Surrogate-model predictions

formula & space group & case & method & remark & result \\
\hline
cubic diamond (C) & - & complex of a chromium interstitial defect and a beryllium substitutional & ML-predicted HSE06 hybrid DFT & shallow levels aren't counted & transition level above valence band (+1/0) 1.75 eV \\
rutile SnO$_{2}$ & - & diffusion of the $\mathrm{Y_{Sn}}$-$\mathrm{V_{Sn}}$ complex, -5 charge state & ML-estimated r2SCAN meta-GGA & - & migration barrier 2.78 eV \\
TiO2 & I41/amd & Ag migration by the vacancy mechanism, anatase, on Ti's site, paired with a vacancy of Ti, charge -6 & estimated r2SCAN meta-GGA & - & migration barrier 2.05 eV \\
tetragonal ZrO$_{2}$ & - & diffusion of the $\mathrm{N_{O}}$-$\mathrm{V_{O}}$ complex, +1 charge state & ML-estimated HSE06 hybrid DFT & - & migration barrier 1.15 eV \\
cubic Y$_{2}$O$_{3}$ & - & complex of a potassium interstitial defect and antimony incorporated on the yttrium sublattice & ML-estimated HSE06 hybrid DFT & shallow levels aren't counted & transition level below conduction band (-1/-2) 0.4 eV \\
wurtzite ZnO & P6$_{3}$mc & complex of molybdenum incorporated on the zinc sublattice and silver incorporated on the zinc sublattice & estimated HSE06 hybrid DFT & - & binding energy (positive if they attract) (Fermi level at the conduction band's bottom) 0.63 eV \\
zinc-blende InP & - & complex of tin incorporated on the indium sublattice and gallium incorporated on the phosphorus sublattice & estimated HSE06 hybrid DFT & shallow levels aren't counted & transition level above valence band (+1/0) 0.47 eV \\
monoclinic Ga$_{2}$O$_{3}$ & - & complex of molybdenum incorporated on the gallium sublattice and carbon incorporated on the oxygen sublattice & surrogate HSE06 hybrid DFT & - & binding energy (positive if they attract) (between neutral defects) 0.9 eV \\
HfZrO$_{4}$ & Pc & complex of a nitrogen interstitial defect and a hafnium vacancy, an ordered alloy & ML-HSE06 hybrid DFT & - & binding energy (positive if they attract) (Fermi level at the host's own trapped hole's level) 2.1 eV \\
α-Ge & - & complex of a lithium interstitial defect and a nickel substitutional & ML-HSE06 hybrid DFT & - & binding energy (positive if they attract) (between neutral defects) 0.79 eV \\
baddeleyite-type HfO$_{2}$ & - & complex of interstitial hafnium and zirconium incorporated on the hafnium sublattice & ML-HSE06 hybrid DFT & - & binding energy (positive if they attract) (Zr_Hf(0) + Hf_i(+4) → Zr_Hf–Hf_i(+4)) 0.22 eV \\
alpha-quartz SiO$_{2}$ & - & complex of a chromium interstitial defect and phosphorus incorporated on the silicon sublattice & estimated HSE06 hybrid DFT & shallow levels aren't counted & transition level above valence band (+3/+2) 1.36 eV \\
alpha-Al$_{2}$O$_{3}$ & R-3c & complex of magnesium incorporated on the aluminum sublattice and iron incorporated on the aluminum sublattice & estimated HSE06 hybrid DFT & - & binding energy (positive if they attract) (Fe_Al(0) + Mg_Al(-1) → Fe_Al–Mg_Al(-1)) 0.11 eV \\
wurtzite GaN & P63mc & Mg on Ga's site next to Sr on Ga's site & ML-predicted HSE06 hybrid DFT & - & binding energy (positive if they attract) (Fermi level at the valence band's top) 0.71 eV \\
HfSiO4 & I41/amd & Ti on Si's site next to Zr on Hf's site & ML-HSE06 hybrid DFT & - & binding energy (positive if they attract) (Ti_Si(-1) + Zr_Hf(0) → Ti_Si–Zr_Hf(-1)) 0.22 eV \\
wurtzite AlN & - & complex of tungsten incorporated on the aluminum sublattice and titanium incorporated on the aluminum sublattice & surrogate HSE06 hybrid DFT & - & binding energy (positive if they attract) (between neutral defects) 0.62 eV \\
rock-salt ZrN & - & diffusion of the $\mathrm{Cr_{N}}$-$\mathrm{V_{N}}$ complex & ML-r2SCAN meta-GGA & - & migration barrier 3.84 eV \\
4H-SiC & P63mc & interstitial Cu next to interstitial O & surrogate HSE06 hybrid DFT & - & binding energy (positive if they attract) (between neutral defects) 0.89 eV \\
zinc-blende ZnSe & - & diffusion of the $\mathrm{Te_{Se}}$-$\mathrm{V_{Se}}$ complex, neutral & ML-estimated r2SCAN meta-GGA & - & migration barrier 2.42 eV \\
diamond cubic Si & Fd-3m & Ag on Si's site next to Pd on Si's site & estimated HSE06 hybrid DFT & shallow levels aren't counted & transition level above valence band (0/-1) 0.62 eV \\
rhombohedral LaAlO$_{3}$ & - & complex of titanium incorporated on the lanthanum sublattice and hafnium incorporated on the aluminum sublattice & ML-estimated HSE06 hybrid DFT & - & binding energy (positive if they attract) (Hf_Al(+1) + Ti_La(+1) → Hf_Al–Ti_La(+2)) 0.2 eV \\
cubic BAs & F-43m & F on As's site next to Se on As's site & ML-predicted HSE06 hybrid DFT & - & binding energy (positive if they attract) (Fermi level at mid-gap) 0.67 eV \\
cubic Sc$_{2}$O$_{3}$ & Ia-3 & complex of bromine incorporated on the oxygen sublattice and boron incorporated on the scandium sublattice & estimated HSE06 hybrid DFT & - & binding energy (positive if they attract) (B_Sc(0) + Br_O(+1) → B_Sc–Br_O(+1)) 1.57 eV \\
bixbyite In2O3 & Ia-3 & interstitial C next to interstitial Cl & ML-estimated HSE06 hybrid DFT & - & binding energy (positive if they attract) (C_i(+2) + Cl_i(+1) → C_i–Cl_i(+3)) -0.15 eV \\